Predictions of a model fitted to DFT for possibly hypothetical materials (not first-principles results):

With ML-r2SCAN meta-GGA, we obtain for amorphous SiO2/HfO2 with a mixed-oxide dipole layer (50% Dy, 50% Ti) (remark: a learned potential made the glass; this method failed a lab check; the HfO2 is largely crystalline) a Vth change of -0.193 V.
Calculations on a-SiO2/MoO_x/a-HfO2 (10.9×10¹⁴ Mo atoms/cm² in the interlayer) with ML-r2SCAN meta-GGA (remark: a learned potential made the glass; this method failed a lab check; the HfO2 is largely crystalline) yield a Vth change of -0.245 V.
With ML-r2SCAN meta-GGA, we obtain for amorphous SiO2/HfO2 with a mixed-oxide dipole layer (75% Zr, 25% Sn) (remark: a learned potential made the glass; this method failed a lab check; the HfO2 is largely crystalline) a Vth change of -0.140 V.
With ML-r2SCAN meta-GGA, we obtain for amorphous SiO2/HfO2 with a mixed-oxide dipole layer (75% Li, 25% Al) (remark: a learned potential made the glass; this method failed a lab check; the HfO2 is largely crystalline) a Vth change of -0.674 V.
Calculations on amorphous SiO2/HfO2 with a mixed-oxide dipole layer (75% Li, 25% Ge) with ML-r2SCAN meta-GGA (remark: a learned potential made the glass; this method failed a lab check; the HfO2 is largely crystalline) yield a Vth change of -0.713 V.
With ML-r2SCAN meta-GGA, we obtain for amorphous SiO2/HfO2 with a mixed-oxide dipole layer (50% Te, 50% Ra) (remark: a learned potential made the glass; this method failed a lab check; the HfO2 is largely crystalline) a Vth change of -1.120 V.
With ML-r2SCAN meta-GGA, we obtain for amorphous SiO2/HfO2 with a mixed-oxide dipole layer (50% Pm, 50% Ce, 10.9×10¹⁴ cations/cm²) (remark: a learned potential made the glass; this method failed a lab check; the HfO2 is largely crystalline) a Vth change of -0.502 V.
With ML-r2SCAN meta-GGA, we obtain for amorphous SiO2/HfO2 with an oxide layer of 75% Yb and 25% B (remark: a learned potential made the glass; this method failed a lab check; the HfO2 is largely crystalline) a Vth change of -0.228 V.
With ML-r2SCAN meta-GGA, we obtain for amorphous SiO2/HfO2 with a mixed-oxide dipole layer (75% La, 25% Mo) (remark: a learned potential made the glass; this method failed a lab check; the HfO2 is largely crystalline) a Vth change of -0.517 V.
Calculations on amorphous SiO2/HfO2 with a mixed-oxide dipole layer (50% Dy, 50% Bi) with ML-r2SCAN meta-GGA (remark: a learned potential made the glass; this method failed a lab check; the HfO2 is largely crystalline) yield a Vth change of -0.573 V.
With ML-r2SCAN meta-GGA, we obtain for amorphous SiO2/HfO2 with a mixed-oxide dipole layer (75% Sn, 25% Yb) (remark: a learned potential made the glass; this method failed a lab check; the HfO2 is largely crystalline) a Vth change of -0.052 V.
With ML-r2SCAN meta-GGA, we obtain for amorphous SiO2/HfO2 with a mixed-oxide dipole layer (50% La, 50% Sc) (remark: a learned potential made the glass; this method failed a lab check; the HfO2 is largely crystalline) a Vth change of -0.418 V.
With ML-r2SCAN meta-GGA, we obtain for amorphous SiO2/HfO2 with a mixed-oxide dipole layer (75% Ca, 25% Sm) (remark: a learned potential made the glass; this method failed a lab check; the HfO2 is largely crystalline) a Vth change of -0.793 V.
Calculations on amorphous SiO2/HfO2 with a mixed-oxide dipole layer (75% Nd, 25% Ca) with ML-r2SCAN meta-GGA (remark: a learned potential made the glass; this method failed a lab check; the HfO2 is largely crystalline) yield a Vth change of -0.693 V.
Calculations on amorphous SiO2/HfO2 with a mixed-oxide dipole layer (75% Rb, 25% Ba) with ML-r2SCAN meta-GGA (remark: a learned potential made the glass; this method failed a lab check; the HfO2 is largely crystalline) yield a Vth change of -2.050 V.
With ML-r2SCAN meta-GGA, we obtain for amorphous SiO2/HfO2 with an oxide layer of 75% Nd and 25% Mg (remark: a learned potential made the glass; this method failed a lab check; the HfO2 is largely crystalline) a Vth change of -0.543 V.
With ML-r2SCAN meta-GGA, we obtain for amorphous SiO2/HfO2 with a dipole layer of Ag oxide (remark: a learned potential made the glass; this method failed a lab check; the HfO2 is largely crystalline) a Vth change of -0.945 V.
With ML-r2SCAN meta-GGA, we obtain for amorphous SiO2/HfO2 with a mixed-oxide dipole layer (75% B, 25% C) (remark: a learned potential made the glass; this method failed a lab check; the HfO2 is largely crystalline) a Vth change of -0.285 V.
Calculations on amorphous SiO2/HfO2 with a mixed-oxide dipole layer (50% In, 50% Pr) with ML-r2SCAN meta-GGA (remark: a learned potential made the glass; this method failed a lab check; the HfO2 is largely crystalline) yield a Vth change of -0.409 V.
With ML-r2SCAN meta-GGA, we obtain for amorphous SiO2/HfO2 with a mixed-oxide dipole layer (75% Yb, 25% Po) (remark: a learned potential made the glass; this method failed a lab check; the HfO2 is largely crystalline) a Vth change of -0.600 V.
Calculations on amorphous SiO2/HfO2 with a mixed-oxide dipole layer (75% Bi, 25% Ga) with ML-r2SCAN meta-GGA (remark: a learned potential made the glass; this method failed a lab check; the HfO2 is largely crystalline) yield a Vth change of -0.571 V.
With ML-r2SCAN meta-GGA, we obtain for amorphous SiO2/HfO2 with a mixed-oxide dipole layer (75% Yb, 25% Li) (remark: a learned potential made the glass; this method failed a lab check; the HfO2 is largely crystalline) a Vth change of -0.505 V.
With ML-r2SCAN meta-GGA, we obtain for amorphous SiO2/HfO2 with a mixed-oxide dipole layer (50% Ce, 50% Yb, 3.6×10¹⁴ cations/cm²) (remark: a learned potential made the glass; this method failed a lab check; the HfO2 is largely crystalline) a Vth change of -0.345 V.
With ML-r2SCAN meta-GGA, we obtain for amorphous SiO2/HfO2 with a dipole layer of Cs oxide (remark: a learned potential made the glass; this method failed a lab check; the HfO2 is largely crystalline) a Vth change of -2.185 V.
With ML-r2SCAN meta-GGA, we obtain for amorphous SiO2/HfO2 with a mixed-oxide dipole layer (75% Ca, 25% Ti) (remark: a learned potential made the glass; this method failed a lab check; the HfO2 is largely crystalline) a Vth change of -0.660 V.
Calculations on amorphous SiO2/HfO2 with a mixed-oxide dipole layer (50% La, 50% Pa, 3.6×10¹⁴ cations/cm²) with ML-r2SCAN meta-GGA (remark: a learned potential made the glass; this method failed a lab check; the HfO2 is largely crystalline) yield a Vth change of -0.347 V.
With ML-r2SCAN meta-GGA, we obtain for amorphous SiO2/HfO2 with a mixed-oxide dipole layer (75% Ce, 25% In) (remark: a learned potential made the glass; this method failed a lab check; the HfO2 is largely crystalline) a Vth change of -0.422 V.
With ML-r2SCAN meta-GGA, we obtain for amorphous SiO2/HfO2 with an oxide layer of 50% In and 50% Mg (remark: a learned potential made the glass; this method failed a lab check; the HfO2 is largely crystalline) a Vth change of -0.270 V.
Calculations on amorphous SiO2/HfO2 with a mixed-oxide dipole layer (50% Al, 50% In) with ML-r2SCAN meta-GGA (remark: a learned potential made the glass; this method failed a lab check; the HfO2 is largely crystalline) yield a Vth change of -0.015 V.
With ML-r2SCAN meta-GGA, we obtain for amorphous SiO2/HfO2 with an oxide layer of 75% Nb and 25% Sc (remark: a learned potential made the glass; this method failed a lab check; the HfO2 is largely crystalline) a Vth change of -0.144 V.
With ML-r2SCAN meta-GGA, we obtain for amorphous SiO2/HfO2 with an oxide layer of 75% Ag and 25% Ho (remark: a learned potential made the glass; this method failed a lab check; the HfO2 is largely crystalline) a Vth change of -0.878 V.
With ML-r2SCAN meta-GGA, we obtain for amorphous SiO2/HfO2 with a mixed-oxide dipole layer (75% Gd, 25% La) (remark: a learned potential made the glass; this method failed a lab check; the HfO2 is largely crystalline) a Vth change of -0.506 V.